Surrogate-model predictions

When an Y dopant on an Al site neighboring vanadium at an interstitial site in alpha-Al2O3 (R-3c) is calculated with estimated HSE (remark: shallow levels aren't counted), the trap level E_t − E_v (-1/-2) is 8.01 eV.
We ran ML-HSE06 on the Mg-on-Si substitution next to the Pd_Si substitutional defect in 4H-SiC and found that its energy gain upon Mg_Si(+1) + Pd_Si(0) → Mg_Si–Pd_Si(+1) is 0.46 eV.
When Ti on the Hf sublattice as a nearest neighbour of substitutional Mo on the Hf site in monoclinic HfO2 is calculated with estimated HSE06 (remark: shallow levels aren't counted), the ε(+2/+1) above the valence band maximum is 2.67 eV.
When a complex of a vacancy on the As sublattice and interstitial Cl at nearest-neighbour separation in zinc-blende GaAs is calculated with estimated HSE06, the binding energy in the neutral charge state is 2.39 eV.
When W on Ga's site next to a vacancy of N in wurtzite GaN is calculated with ML-predicted HSE06, the energy gain upon W_Ga(+3) + v_N(+1) → W_Ga–v_N(+4) is -1.18 eV.
We ran surrogate HSE06 on B on Ti's site next to Mo on Sr's site in tetragonal SrTiO3 and found that its energy lowering upon pairing, B_Ti(-1) + Mo_Sr(+2) → B_Ti–Mo_Sr(+1) is 0.33 eV.
When the nearest-neighbour configuration of substitutional Y on the Sn site and a single Al atom replacing Sn in tetragonal rutile SnO2 is calculated with ML-estimated HSE06 (remark: shallow levels aren't counted), the thermodynamic charge transition level (0/-1) from the valence band is 1.1 eV.
When the nearest-neighbour configuration of Mn at an interstitial site and N on the O sublattice in β-Ga2O3 is calculated with ML-HSE06, the fixed-charge binding energy for N_O(0) + Mn_i(+2) → N_O–Mn_i(+2) is 1.09 eV.
When arsenic on the boron site paired with a boron vacancy in zinc-blende BAs is calculated with ML-HSE06, the binding energy (attraction positive) for As_B(+1) + v_B(-1) → As_B–v_B(0) is 1.93 eV.
We ran surrogate r2SCAN on Au on interstitial sites carrying total charge +1 in LiTaO3 (R3c) (rhombohedral) and found that its hopping barrier for long-range diffusion is 1.26 eV.
We ran estimated HSE06 on a nearest-neighbor pair of a Cl atom occupying an O site and Ba at a Zr site in monoclinic ZrO2 (P21/c) and found that its binding energy (positive if they attract) (between neutral defects) is 4.01 eV.
When Au on Si's site next to Zn on Si's site in silicon is calculated with ML-estimated HSE06 (remark: shallow levels aren't counted), the CBM-referenced depth of ε(-1/-2) is 0.03 eV.
When Fe on Si's site next to O on N's site in β-Si3N4 is calculated with surrogate HSE06, the binding energy for Fe_Si(-1) + O_N(+1) → Fe_Si–O_N(0) is 1.38 eV.
We ran estimated HSE06 on Na on the Zn site next to Na on the Zn site in wurtzite ZnO (P63mc) and found that its binding energy evaluated at the conduction band's bottom is -0.56 eV.
We ran ML-estimated HSE06 on a nearest-neighbor pair of a S_O substitution and Mo replacing a La atom in hexagonal La2O3 (P-3m1) (remark: shallow levels aren't counted) and found that its (+3/+2) level measured from the valence band maximum is 2.37 eV.
We ran ML-estimated HSE06 on C on O's site next to Ge on Zr's site in HfZrO4 (Pc) (an ordered alloy) and found that its E_B (neutral) is 1.72 eV.
When substitutional As on the N site directly beside a single Ni interstitial in wurtzite AlN (P63mc) is calculated with ML-predicted HSE06, the neutral complex dissociation energy is 0.42 eV.
We ran ML-estimated HSE06 on the C_i-H_i complex in 2H-MoS2 (P63/mmc) and found that its charge-conserving binding energy for C_i(0) + H_i(+1) → C_i–H_i(+1) is 2.05 eV.
We ran estimated HSE06 on Ga in place of one O atom next to interstitial K in bixbyite In2O3 and found that its pair binding energy (Ga_O(+3) + K_i(+1) → Ga_O–K_i(+4)) is -0.8 eV.
We ran surrogate HSE06 on one Cu atom in an interstitial position paired with substitutional P on the Si site at nearest-neighbour distance in α-quartz SiO2 (P3221) and found that its binding energy of the neutral pair is 3.88 eV.
We ran ML-HSE06 on the Mo_Sn-Na_Sn complex in litharge-type SnO (remark: shallow levels aren't counted) and found that its location of ε(+1/0) above the valence band edge is 0.61 eV.
We ran ML-HSE06 on the H_i-Mn_i pair in diamond-cubic Ge (Fd-3m) and found that its binding energy at E_F = the conduction band's bottom is 1.47 eV.
When interstitial vanadium diffusion in rhombohedral yttrium oxide fluoride (charge state +2) is calculated with surrogate DFT (r2SCAN), the migration barrier is 1.58 eV.
We ran surrogate r2SCAN on F_As bound to a nearest-neighbour As vacancy [+3] in InGaAs2 (P-4m2) (ordered zinc-blende) and found that its energy barrier for diffusion (excluding formation) is 2.25 eV.